Estimated by a model fitted to DFT

cubic Fe4N(110) on top of orthorhombic Ni2Si(100) by surrogate r2SCAN+rVV10 → work of separation per unit area 4.8 J m-2
orthorhombic Sr2Sn(001) on top of trigonal Tm2O2S(0001) by surrogate r2SCAN+rVV10 → work of separation per unit area 1 J m-2
Sn-terminated Zr2SnC(0001) (211 MAX structure)–Tl(0001) interface by surrogate r2SCAN+rVV10 (remark: this method has passed no lab check, and failed one on pairs that react) → interface separation energy 1.4 J m-2
NaCl-type GdSb(100) on top of body-centered cubic Li(110) by surrogate r2SCAN+rVV10 → work of separation per unit area 1.5 J m-2